Surrogate-model predictions for possibly hypothetical materials:

We ran ML-r²SCAN+rVV10 on tetragonal InPb2Sr4 (I-42d) and found that its total solar absorptance of an opaque surface is 54.0 %.

When hexagonal CaPt4Bi (P63mc) is calculated with ML-r²SCAN, the total solar absorptance of an opaque surface is 39.6 %.

When rhombohedral Hf2Ni3Sc2 (R3m) is calculated with ML-r²SCAN, the total solar absorptance of an opaque surface is 44.4 %.

When tetragonal Y3AuMo2 (P4/mmm) is calculated with ML-r²SCAN, the total solar absorptance of an opaque surface is 40.4 %.

We ran ML-r²SCAN on MoAlCu (I4mm) and found that its total solar absorptance of an opaque surface is 47.0 %.

When Sr2FrNi4O8 (Cmmm) is calculated with ML-r²SCAN, the total solar absorptance of an opaque surface is 72.6 %.

We ran ML-r²SCAN on WRh2Zn (Fm-3m) and found that its total solar absorptance of an opaque surface is 43.9 %.

When cubic VMoMnGa (F-43m) is calculated with ML-r²SCAN, the total solar absorptance of an opaque surface is 42.8 %.

We ran ML-r²SCAN on Lu3Sc4Si4Au5 (Amm2) and found that its total solar absorptance of an opaque surface is 48.6 %.

We ran ML-r²SCAN on orthorhombic Sc3La2Ag3 (Immm) and found that its total solar absorptance of an opaque surface is 38.5 %.

We ran ML-r²SCAN on Ni6AgAl2 (P-3m1) and found that its total solar absorptance of an opaque surface is 35.1 %.

When tetragonal Ni9AlZn2 (P4/mmm) is calculated with ML-r²SCAN, the total solar absorptance of an opaque surface is 31.7 %.